Source of all values: a machine-learned model estimating the named method's output, not calculations or measurements. Some random noise has been added.

Next is the vacancy-centred Sn4V cluster in diamond-cubic germanium (Fd3̄m) with the Mo_i defect attached, where ML-estimated hybrid DFT (HSE06) puts the interstitial trapping energy (energy before capture minus energy after, neutral charge states throughout) at 2.3 eV.
Question: For calcium hexaboride-structured YB6(111) covered first with 11.5 atoms/nm² of P and then with Ag(111) (remark: this method has passed no lab check, and failed one on pairs that react), what is the relaxed separation work (lower of the values for leaving the impurity on the film or on the substrate) in ML-estimated r2SCAN+rVV10? Answer: about 0.9 J/m^2.
Note that the ML-estimated hybrid DFT (HSE06) pair binding energy (positive means attraction) for neutral pair from neutral constituents for a Be–Li defect pair (Be_Si–Li_Ge) in zinc blende SiGe (compositionally ordered alloy) is about 1.1 eV.
Density functional theory with ML-estimated DFT (r2SCAN) puts the relaxed separation work (lower of the values for leaving the impurity on the film or on the substrate) for the Ir(111)/ZrO2(-111) (baddeleyite type) junction incorporating an amount of B equivalent to 0.86 ML (remark: not checked against measurements) at 1.50 J/m^2.
This section concerns Si on O's site next to interstitial Na in alpha-SnO (P4/nmm), whose binding energy (positive if they attract) (between neutral defects) in ML-estimated hybrid DFT (HSE06) is 0.9 eV.
Turning to a H–N defect pair (HAs–NAs) in zinc-blende GaAs (No. 216), the ML-estimated hybrid DFT (HSE06) binding energy of the complex (neutral defects, positive if bound) amounts to 0.3 eV.
The value we adopt for the ML-estimated hybrid DFT (HSE06) pairing energy for neutral pair from neutral constituents (energy cost of separating the pair) of a vacancy of B next to interstitial B in cubic BAs (F-43m) is 5.47 eV.
The entry for a single Sn atom replacing Ge in the interfacial region of ZrN (rock salt)/Ge(001) (remark: an idealized interface) records the ML-estimated DFT (r2SCAN) segregation energy (energy change on moving the dopant from inside the semiconductor to its most stable interface site) as -0.2 eV.
The ML-estimated hybrid DFT (HSE06) functional places the trapping energy (energy released when the neutral cluster binds one more neutral interstitial) for the dopant-decorated vacancy BV in Ge after capturing an extra Ru atom between lattice sites at 4.7 eV.
With the ML-estimated hybrid DFT (HSE06) functional, the neutral-interstitial binding energy for an interstitial Na atom attached to a cluster of two Ge substituted next to a vacancy in Si works out to 2.2 eV.
For a vacancy with one Ge and three Mg on neighbouring lattice sites in diamond cubic Si (Fd-3m, no. 227), the full dissociation energy (cost of separating the cluster into a vacancy and individual dopants, all neutral) expected from ML-estimated hybrid DFT (HSE06) is 5.9 eV.
Q: What is the ML-estimated r2SCAN+rVV10 relaxed separation work (lower of the values for leaving the impurity on the film or on the substrate) for Bi(0001) on fluorite-structured CoSi2(111) with a sheet density of 1.3e15 Mn atoms per cm² between them (remark: this method has passed no lab check, and failed one on pairs that react)? A: about 2.2 J/m^2.
If you need the E_bind (energy cost of separating the pair) for neutral pair from neutral constituents for silicon-site cobalt paired with silicon-site copper in zinc-blende SiGe (an ordered alloy), ML-estimated hybrid DFT (HSE06) gives 0.42 eV.
For rutile-structured RuO2(110) covered first with 8.9 O atoms per square nanometre and then with Ir(001) (remark: this method has passed no lab check, and failed one on pairs that react), the relaxed separation work (lower of the values for leaving the impurity on the film or on the substrate) expected from ML-estimated r2SCAN+rVV10 is 1.0 J/m^2.
With exchange and correlation described by ML-estimated hybrid DFT (HSE06), the binding energy (positive if they attract) (between neutral defects) for the W-Se pair (W_i–Se_N) in wurtzite AlN is about 0.0 eV.
If ML-estimated DFT (r2SCAN) is used for the ZrGe/Si(111) heterointerface hosting the Hf interstitial (remark: an idealized interface), the resulting energy of segregation (dopant at the optimal interface site minus dopant in the semiconductor) is -1.5 eV.
